# Learned estimates of DFT results

With ML-r2SCAN, we obtain for Cd3BeSe4 in P-43m, No. 215 a vibrational free energy (200 K) of 0.1 meV/atom. Calculations on Be3Cr2SrO9 in R-3m, No. 166 with ML-r²SCAN+U yield a vibrational free energy (200 K) of 78.5 meV/atom. Calculations on CaHfSe3 in R-3, No. 148 with ML-r2SCAN yield a vibrational free energy (200 K) of -3.6 meV/atom. With ML-r2SCAN, we obtain for Na2Nb4Fe5As5P6 in I-4, No. 82 a vibrational free energy (200 K) of 22.9 meV/atom. Calculations on ordered Mg0.75Zn0.25Se in C2, No. 5 with ML-r2SCAN yield a vibrational free energy (200 K) of 9.6 meV/atom. With ML-r²SCAN+rVV10, we obtain for CsCuS3 in C2/c, No. 15 a vibrational free energy (200 K) of 3.7 meV/atom. With ML-r²SCAN+rVV10, we obtain for Sb2Se in P4/nmm a vibrational free energy (200 K) of -20.5 meV/atom. With ML-r2SCAN, we obtain for BaCa2In2As4 in Pnna, No. 52 a vibrational free energy (200 K) of -6.2 meV/atom. Calculations on Sr3CaCu2O6 in Cm with ML-r2SCAN yield a vibrational free energy (200 K) of 37.4 meV/atom. Calculations on PbTi3O7 in R-3, No. 148 with ML-r2SCAN yield a vibrational free energy (200 K) of 55.1 meV/atom. With ML-r2SCAN, we obtain for YV2Al20 in Fd-3m, No. 227 a vibrational free energy (200 K) of 31.6 meV/atom. Calculations on Ag6GeO4(SeO4) in R3m, No. 160 with ML-r2SCAN yield a vibrational free energy (200 K) of 28.8 meV/atom. Calculations on KSmS2 in P2221, No. 17 with ML-r²SCAN+rVV10 yield a vibrational free energy (200 K) of 7.4 meV/atom. With ML-r2SCAN, we obtain for Ba2PdZn2Ir3 in P63/mmc, No. 194 a vibrational free energy (200 K) of -14.7 meV/atom. With ML-r2SCAN, we obtain for ordered Mg1.5Cd1.5Ge3P2N4 in I-4, No. 82 a vibrational free energy (200 K) of 53.8 meV/atom. With ML-r2SCAN, we obtain for La6MgCu in I4/mmm, No. 139 a vibrational free energy (200 K) of -28.6 meV/atom. With ML-r²SCAN+rVV10, we obtain for B2Se2S in R3m, No. 160 a vibrational free energy (200 K) of 58.2 meV/atom. With ML-r2SCAN, we obtain for grossular (Ca3Al2Si3O12) a vibrational free energy (200 K) of 83.4 meV/atom. Calculations on La8Ti3In6Sn3N6O24 in Pmm2, No. 25 with ML-r2SCAN yield a vibrational free energy (200 K) of 46.5 meV/atom. Calculations on Tb2O(TeO3)2 in P42/ncm, No. 138 with ML-r2SCAN yield a vibrational free energy (200 K) of 46.1 meV/atom. Calculations on ZnMnF6 in R-3, No. 148 with ML-r²SCAN+U yield a vibrational free energy (200 K) of 46.4 meV/atom. With ML-r²SCAN+U, we obtain for MgBaMnO4 in Imma a vibrational free energy (200 K) of 54.9 meV/atom. Calculations on MgTiO3 in Pm-3, No. 200 with ML-r2SCAN yield a vibrational free energy (200 K) of 66.7 meV/atom. With ML-r²SCAN+U, we obtain for CeB4O6(OH)2Br in Cc a vibrational free energy (200 K) of 129.0 meV/atom. Calculations on HfCeO4 in P-1 with ML-r2SCAN yield a vibrational free energy (200 K) of 48.1 meV/atom. Calculations on Ba2In2Te5 in P-3m1, No. 164 with ML-r²SCAN+rVV10 yield a vibrational free energy (200 K) of -28.7 meV/atom. With ML-r2SCAN, we obtain for Y3Al5O12 in Ia-3d, No. 230 a vibrational free energy (200 K) of 75.0 meV/atom. Calculations on Ba2AlCuF10 in Amm2, No. 38 with ML-r²SCAN+U yield a vibrational free energy (200 K) of 35.8 meV/atom. Calculations on Sc2GeSe4 in C2/m, No. 12 with ML-r²SCAN+rVV10 yield a vibrational free energy (200 K) of -0.7 meV/atom. With ML-r2SCAN, we obtain for ordered Be3Mo0.5W0.5O6 in Fmm2, No. 42 a vibrational free energy (200 K) of 92.6 meV/atom. With ML-r2SCAN, we obtain for Ba3Al6FePd3Rh6 in Cmc21, No. 36 a vibrational free energy (200 K) of 6.9 meV/atom. With ML-r²SCAN+rVV10, we obtain for SrPbNdCoTi2O9 in P3c1, No. 158 a vibrational free energy (200 K) of 48.1 meV/atom.